Throughout this document, values are a machine-learned model's estimates of what the named functional would produce, not calculations or measurements. Some random noise has been added.

The estimated r²SCAN+rVV10 result for the impurity-modified work of separation of a layer of In(101) on a substrate of β-gallia-structured Al2O3(100) with oxygen at a dose of 7.7e14 cm^-2 sandwiched between them (remark: this method failed a lab check: a work of adhesion's change between two substrates) is 0.5 J m-2.
[estimated DFT-r2SCAN] The best-site segregation energy for an extra boron atom between lattice sites placed at the Cu-on-Si(111) interface (remark: an idealized interface) is about -2.6 eV.
Note that the estimated DFT-HSE06 binding energy of the complex for neutral defects (isolated defects minus complex) for B on W's site next to interstitial Cu in 2H-WS2 (P63/mmc) is about 2.4 eV.
Using estimated r²SCAN+rVV10, we find that the relaxed film-substrate work of separation for Rh(001) bonded to baddeleyite-structured HfO2(-111) with 9.2e14 atoms/cm² of titanium in between (remark: this method failed a lab check: a work of adhesion's change between two substrates) is 2.2 J m-2.
The estimated DFT-r2SCAN result for the relaxed work of separation (cost per unit area of detaching the film, with the impurity on the more favourable face) of Co(0001) in contact with La2O3(0001) across an interface containing nitrogen at an areal density of 12.5 nm^-2 (remark: not checked against measurements) is 0.9 J m-2.
